Surrogate-model predictions

According to estimated r2SCAN, interstitially diffusing Sb [+3] in ZnSe (F-43m) (zinc-blende) has a kinetic barrier to long-range diffusion of 1.34 eV.

According to ML-r2SCAN, the +4 state of diffusing Mo interstitials in anatase TiO2 has a migration barrier of 1.73 eV.